Estimated by a model fitted to DFT

## CaF2 in Fm-3m, Cu_i [0], fluorite-type
ML-estimated r2SCAN results
activation energy for migration: 0.98 eV

## 3C-SiC, As_C-V_C pair, q = +1
surrogate r2SCAN results
diffusion barrier: 5.7 eV

## MgO, interstitial As atoms in the +1 charge state, rock-salt
ML-r2SCAN results
migration enthalpy: 1 eV

## Al2O3 in R-3c, Nb_Al with a neighbouring V_Al with charge -1, corundum
estimated r2SCAN results
diffusion barrier: 2.76 eV

## CdTe, W(Cd) diffusing via V(Cd), q = +2, zinc-blende
estimated HSE06 results
migration barrier: 1.84 eV

## rock-salt TaC, substitutional Na on the C sublattice diffusing with a C vacancy
ML-estimated r2SCAN results
migration barrier: 4.33 eV

## Si in Fd-3m, Re migration by the interstitial mechanism, diamond-cubic, charge 0
ML-r2SCAN results
migration barrier: 1.42 eV

## Ga2O3 in C2/m, interstitial tantalum diffusion, β-phase, charge +2
surrogate HSE06 results
migration energy: 1.46 eV

## SnO2 in P42/mnm, As migration by the vacancy mechanism, rutile, on Sn's site, paired with a vacancy of Sn, charge -3
ML-estimated HSE06 results
migration barrier: 2.65 eV

## ZrO2 in P21/c, Ba(Zr) diffusing via V(Zr) with charge -6, monoclinic
ML-predicted r2SCAN results
migration barrier: 2.96 eV

## HfO2 in Pca21, Se substituting O and migrating via a O vacancy carrying total charge +2, polar orthorhombic
surrogate HSE06 results
migration enthalpy: 2.03 eV

## zinc-blende AlAs, diffusing Au interstitials in the +1 charge state
estimated HSE06 results
migration barrier: 0.46 eV

## orthorhombic YF3, interstitial Hf atoms carrying total charge +4
ML-HSE06 results
rate-limiting migration barrier: 2.27 eV

## LiTaO3 in R3c, diffusing I interstitials with charge +3, rhombohedral
ML-estimated HSE06 results
migration barrier: 2.2 eV

## SiO2 in P3221, P interstitial [0], α-quartz
ML-predicted r2SCAN results
migration barrier: 1.12 eV

## ZnTe, interstitial Cr atoms, q = +2, zinc-blende
ML-r2SCAN results
kinetic barrier to long-range diffusion: 0.55 eV